1. SbSe2F (space group Cc): ML-r2SCAN shear modulus of elasticity 9.2 GPa
2. In0.5Ga0.5As0.9375Sb0.0625/In0.625Al0.1875Ga0.1875As, coherently strained to (001)-oriented InP: ML-HSE06 with spin–orbit coupling (remark: this method failed a lab check) valence-band offset (In0.5Ga0.5As0.9375Sb0.0625 minus In0.625Al0.1875Ga0.1875As) 0.17 eV
3. In0.5Al0.5Sb/InAs0.75Sb0.25 on In0.125Al0.875Sb(001): ML-HSE06 with spin–orbit coupling (remark: this method failed a lab check) valence-band offset (In0.5Al0.5Sb minus InAs0.75Sb0.25) 0.22 eV
4. In0.125Al0.4375Ga0.4375N/GaN, coherently strained to (10−10)-oriented GaN: ML-HSE06 with spin–orbit coupling (remark: this method failed a lab check) conduction-band offset (GaN minus In0.125Al0.4375Ga0.4375N) -0.09 eV
5. trigonal Ba9Sn4O17 (space group P-3): ML-r2SCAN effective mass of holes 7.3 mₑ
6. monoclinic Be3Cr6Mo2Pd4Ru (space group Pm): ML-r2SCAN ΔHf -0.08 eV per atom
7. monoclinic PbCoSiO4 (space group P2_1): ML-r2SCAN+U estimated band gap 3.18 eV
8. PtAlCrO6 (space group P42nm), (100) surface: ML-RPBE DFT (RPBE) adsorption energy for H* -1.76 eV